Estimates, from a fitted model

Columns: ML-estimated band gap [electron-volts]; ML-estimated Debye characteristic temperature [K]; ML-estimated enthalpy of formation [eV atom⁻¹]
HgTe2 = 0.8 140 -0.11
Ho4GaBiS9 = 2.0 270 -1.7
Al0.42In0.58P = 2.3 360 -0.51
LaMg2F7Pd = 3.8 380 -3.5
CsSn2I5 (I4/mcm) = 2.4 110 -0.8
Ba2As1.46Sb0.54Se5 = 1.3 190 -1.1
Al0.92Ga0.08As = 2.2 380 -0.58
cubic Ag3SBr0.3I0.7 (Pm-3m, No. 221) = 1.0 140 -0.20
CsHoSe2 = 3.0 200 -2.0
Ir1.6Tm0.4CS = 1.2 270 -0.48
Li2SeS3 = 2.2 300 -0.76
CuC0.952S0.952Br0.1N0.9 = 3.8 250 0.14
Ag0.65Bi0.4455Sc0.0045I2 = 1.6 110 -0.37
FeSbI6 = 1.8 110 -0.30
YbCr3Se6 = 0.66 250 -1.0
SnH5CI1.34Br1.66N2 = 2.0 150 -0.34